Machine-learning estimates, not calculations

Within estimated HSE06, N on O's site next to Zn on Y's site in cubic Y2O3 in Ia-3 is found to have a binding energy (positive if they attract) (Fermi level at the conduction band's bottom) of -0.58 eV.
Within estimated HSE06, B on Zr's site next to interstitial O in monoclinic ZrO2 in P21/c is found to have a binding energy (positive if they attract) (B_Zr(-1) + O_i(-2) → B_Zr–O_i(-3)) of 0.41 eV.
The fluorine interstitial next to a substitutional calcium impurity at the silicon site in α-quartz silica in P3221 was studied in ML-predicted HSE06, where its binding energy (positive if they attract) (between neutral defects) equals 1.97 eV.
F on As's site next to interstitial N in zinc-blende GaAs in F-43m was studied in estimated HSE06, where its binding energy (positive if they attract) (between neutral defects) equals 2.01 eV.
C on N's site next to interstitial Na in wurtzite GaN in P63mc was studied in surrogate HSE06, where its binding energy (positive if they attract) (between neutral defects) equals 3.06 eV.
Within ML-predicted HSE06, a substitutional tungsten impurity at the indium site next to a substitutional tin impurity at the indium site in CuAu-I ordered InGaAs2 in P-4m2 (alloy with ordered site occupancy) is found to have a binding energy (positive if they attract) (Fermi level at the valence band's top) of -0.64 eV.
Within estimated HSE06, a substitutional titanium impurity at the hafnium site next to a substitutional copper impurity at the hafnium site in monoclinic hafnium oxide in P21/c is found to have a binding energy (positive if they attract) (between neutral defects) of 0.31 eV.
Within surrogate HSE06, the sodium interstitial next to a substitutional nitrogen impurity at the oxygen site in theta-alumina in C2/m is found to have a binding energy (positive if they attract) (between neutral defects) of 4.73 eV.
A vacancy of O next to interstitial vanadium (V, which isn't a vacancy) in hexagonal La2O3 in P-3m1 was studied in ML-HSE06, where its binding energy (positive if they attract) (v_O(0) + vanadium_i(0) → v_O–vanadium_i(0)) equals 0.77 eV.
Within ML-HSE06, a substitutional gallium impurity at the aluminum site next to a substitutional iron impurity at the aluminum site in aluminum nitride is found to have a binding energy (positive if they attract) (Fe_Al(+1) + Ga_Al(0) → Fe_Al–Ga_Al(+1)) of 0 eV.
Within surrogate HSE06, the manganese interstitial next to an antimony substitutional in silicon is found to have a binding energy (positive if they attract) (Sb_Si(+1) + Mn_i(0) + e⁻ → Sb_Si–Mn_i(0)) of 0.2 eV.
Within estimated HSE06, the lithium interstitial next to a substitutional tellurium impurity at the oxygen site in zinc oxide is found to have a binding energy (positive if they attract) (Fermi level at the conduction band's bottom) of 0.27 eV.
A substitutional phosphorus impurity at the germanium site next to a substitutional iodine impurity at the germanium site in zincblende SiGe in F-43m (alloy with ordered site occupancy) was studied in ML-estimated HSE06, where its binding energy (positive if they attract) (I_Ge(+1) + P_Ge(+1) → I_Ge–P_Ge(+2)) equals 0.05 eV.
Within ML-HSE06, an oxygen vacancy next to a substitutional phosphorus impurity at the magnesium site in magnesium oxide is found to have a binding energy (positive if they attract) (P_Mg(+3) + v_O(+1) → P_Mg–v_O(+4)) of -0.7 eV.
S on P's site next to interstitial C in zinc-blende InP in F-43m was studied in ML-HSE06, where its binding energy (positive if they attract) (Fermi level at the conduction band's bottom) equals 0.73 eV.
A silicon substitutional next to a palladium substitutional in diamond (carbon) was studied in surrogate HSE06, where its binding energy (positive if they attract) (Pd_C(-2) + Si_C(0) → Pd_C–Si_C(-2)) equals -0.01 eV.
A substitutional tellurium impurity at the oxygen site next to a substitutional arsenic impurity at the germanium site in tetragonal germanium dioxide was studied in ML-predicted HSE06, where its binding energy (positive if they attract) (As_Ge(-1) + Te_O(0) → As_Ge–Te_O(-1)) equals 0.72 eV.
C on O's site next to N on O's site in rhombohedral LaAlO3 in R-3c was studied in ML-estimated HSE06, where its binding energy (positive if they attract) (C_O(-2) + N_O(-1) → C_O–N_O(-3)) equals -0.18 eV.
A substitutional sulfur impurity at the oxygen site next to a substitutional cadmium impurity at the gallium site in beta-gallium oxide was studied in surrogate HSE06, where its binding energy (positive if they attract) (Cd_Ga(-1) + S_O(0) → Cd_Ga–S_O(-1)) equals 0.09 eV.
Hf on B's site next to S on N's site in h-BN in P63/mmc was studied in estimated HSE06, where its binding energy (positive if they attract) (Fermi level at mid-gap) equals -0.52 eV.
Within ML-estimated HSE06, a vacancy of C next to interstitial Co in 3C-SiC in F-43m is found to have a binding energy (positive if they attract) (v_C(+1) + Co_i(+1) → v_C–Co_i(+2)) of 1.19 eV.
The chlorine interstitial next to a substitutional lanthanum impurity at the hafnium site in hafnium silicate in I41/amd was studied in estimated HSE06, where its binding energy (positive if they attract) (La_Hf(-1) + Cl_i(+2) → La_Hf–Cl_i(+1)) equals 1.34 eV.
Within surrogate HSE06, the oxygen interstitial next to a substitutional yttrium impurity at the silicon site in β-silicon nitride is found to have a binding energy (positive if they attract) (Y_Si(0) + O_i(0) → Y_Si–O_i(0)) of 1.24 eV.
Within surrogate HSE06, N on O's site next to Sr on Sn's site in rutile SnO2 in P42/mnm is found to have a binding energy (positive if they attract) (Fermi level at the valence band's top) of 2.74 eV.